Output of a DFT surrogate for materials that may not exist (not first-principles results)

ML-r²SCAN run on Ni2Te3O8 (P6_3mc), (30-31) face finished: surface energy = 0.5 J m-2
ML-r²SCAN run on PdSnAs (P2_13), (201) face finished: surface energy = 0.7 J m-2